ML-r2SCAN+rVV10 predicts that a-Ge23Sb15Te62 (remark: a learned potential made the glass) has a formation energy relative to the pure elements of 0.0 eV atom⁻¹.